All values below are estimates from a machine-learned model of what the named method would give, not calculations or measurements. Some random noise has been added.

According to estimated HSE06, the interstitial binding energy (relative to the existing neutral cluster and a distant neutral interstitial, positive if bound) for a complex of one vacancy and three In on adjoining lattice sites in silicon after capturing interstitial S equals 4.6 eV.
Result for a layer of Bi(0001) on a substrate of HfSi2(111) (C49 structure) with 1.4e15 atoms/cm² of F sandwiched between them (remark: not checked against measurements), estimated r2SCAN level, interfacial work of separation: 0.23 J/m2.
Density functional theory with estimated r2SCAN puts the solute segregation energy (energy with the dopant at its preferred interface site less that with it in the semiconductor) for the N interstitial at the interface between Au3Cu and Si(001) (remark: an idealized interface) at -0.98 eV.
Result for fluorite CeO2 with one F atom in place of a host O atom sitting right next to the Sr_Ce substitutional defect (remark: all defects neutral), estimated HSE06 level, pairwise binding energy: 3.5 eV.
Question: For CeO2 containing P on the Ce sublattice and the Ce vacancy as nearest neighbours, what is the neutral-state binding energy in estimated HSE06? Answer: 2.9 eV.
Question: For the first-neighbour pair formed by Ag at a site normally held by Te and Co occupying one Te site in monolayer MoTe2, what is the binding energy (neutral pair relative to its separate neutral parts, positive if bound) in estimated HSE06? Answer: 0.8 eV.
For a film of Cu(111) on In2O3(0001) (corundum structure) with C at a coverage of 0.62 ML at the interface (remark: this method failed a lab check: a work of adhesion's change between two substrates), the estimated r2SCAN+rVV10 relaxed separation energy per unit area is 1.1 J/m2.
The estimated r2SCAN data give the energy of segregation (dopant at the optimal interface site minus dopant in the semiconductor) for the Be-on-Si substitution at the plane of contact between ScGa2 and SiGe(001) (remark: an idealized interface) as -1.13 eV.
For an interface between V3Si (A15) and Ge(001) containing As on the Ge sublattice (remark: an idealized interface), estimated r2SCAN gives the interface segregation energy (lowest-energy interface site minus semiconductor bulk site) as about -1.55 eV.
Going by estimated HSE06, the binding energy for a defect pair in SnO with Pd at a site normally held by Sn next to one N atom in an interstitial position (remark: all defects neutral) should be 0.4 eV.
This section concerns Cu3Au(111) deposited over 5.9e14 atoms/cm² of P on ZrO2(101) (tetragonal zirconia structure) (remark: not checked against measurements), whose interfacial work of separation in estimated r2SCAN is 0.3 J/m².
Estimated r2SCAN predicts the bulk-to-interface segregation energy for an interface between VSi2 and Ge(110) containing the Mo interstitial (remark: an idealized interface) to be -3.7 eV.
In this work, the pair binding energy (energy of the isolated neutral defects minus that of the neutral pair) for an extra N atom between lattice sites adjacent to the Sb-on-Te substitution in zinc-blende ZnTe at the estimated HSE06 level is about 1.49 eV.
Estimated r2SCAN puts the segregation energy (dopant energy at the best interface site minus that inside the semiconductor) for substitutional In on the Si site sitting between the Hf3Si2 (U3Si2 type) film and the Si(111) surface (remark: an idealized interface) at -0.86 eV.
For reference, the estimated r2SCAN segregation energy (final minus initial energy as the dopant leaves the semiconductor interior for the best interface site) for the Ge_Si substitutional defect at the Si(001) face beneath a layer of amorphous Sn0.6Zn0.4O1.6 (remark: an idealized interface; a learned potential made the glass) is about 0.00 eV.
As for one Au atom in an interstitial position where Fe meets Ge(110) (remark: an idealized interface), the solute segregation energy (energy with the dopant at its preferred interface site less that with it in the semiconductor) with estimated r2SCAN comes out at about -2.7 eV.
If estimated r2SCAN is used for the Ir(111)/baddeleyite-type ZrO2(111) stack with 7.1 atoms of S per square nanometre between the layers (remark: not checked against measurements), the resulting relaxed separation energy per unit area is 0.1 J/m².
